# Output of a DFT surrogate for possibly hypothetical materials (not simulated directly)

Calculations on a EuSi2/Si(110) Schottky junction, with Zr segregated at the interface with ML-r²SCAN with HSE06 band edges (remark: this method failed a lab check) yield an n-SBH of 0.47 eV.
With ML-r²SCAN with HSE06 band edges, we obtain for Ru2Si on SiGe(110) (remark: this method failed a lab check) an n-SBH of 0.73 eV.
With ML-r²SCAN with HSE06 band edges, we obtain for Sc5Si3 on β-Ga2O3(-201) (remark: this method failed a lab check) an n-SBH of -0.27 eV.
With ML-r²SCAN with HSE06 band edges, we obtain for a TaNi2/InAlAs2(110) Schottky junction (remark: this method failed a lab check) an n-SBH of 0.47 eV.